Predictions of a model fitted to DFT for known or invented materials.

Compound & Space group & Case & Method & Remark & Result \\
\hline
Sn & I4$_{1}$/amd & isolated Zr solute atom & ML-r2SCAN & - & heat of solution ΔH$_{sol}$ from the pure element 0.24 eV \\
AlB$_{4}$P$_{4}$N(0001) slab & R3m & - & ML-r2SCAN & - & specific surface energy 2.33 J m-2 \\
Fd-3m MgSc2S4(100) on Cmcm Ta3N5(001) & - & - & ML-r2SCAN+rVV10 with HSE06 band edges & - & VBO (film − the substrate) -0.59 eV \\
monolayer BiOCl on TiTe2 & - & - & ML-r2SCAN+rVV10 & - & ideal work of separation (unrelaxed) 0.22 J m-2 \\
PtS(PO$_{4}$)$_{2}$ & Cmcm & - & ML-HSE06 & - & estimated band gap 3.37 eV \\
Hg$_{2}$ZnS$_{3}$ & Cmc2$_{1}$ & Ni$_{Hg}$ defect & ML-r2SCAN with HSE06 band edges & further charges may be stable & transition level ε(0/1−) measured from the VBM 1.46 eV \\
ZnSTe (68.75% Te)/InAsP (62.5% P) grown on GaP(001) & - & - & ML-HSE06 with spin–orbit coupling & this method failed a lab check & VBO (first layer − the second layer) 0.05 eV \\
Rb$_{8}$C$_{2}$I$_{3}$Br$_{3}$ & R$\bar{3}$m & - & ML-r2SCAN & - & effective mass of electrons 0.58 mₑ \\
monoclinic HfZrO$_{4}$(001) [ferroelectric hafnia (100)] deposited on GaP(110) & - & - & ML-r2SCAN+rVV10 with HSE06 band edges & - & VBO (film − the substrate) -3.28 eV \\
AgGaP2S6 & C2 & Fe on Ga's site, in the growth that favours it most & ML-r2SCAN+rVV10 with HSE06 band edges & further charges may be stable & defect formation enthalpy with the Fermi energy at midgap 0.04 eV \\
GaAs0.4375P0.5625/AlP on InP(001) & - & - & ML-HSE06 with spin–orbit coupling & this method failed a lab check & VBO (first layer − the second layer) 0.68 eV \\
CrMgCoO4 & #74 & - & ML-r2SCAN+U & - & E$_{f}$ -2.20 eV per atom \\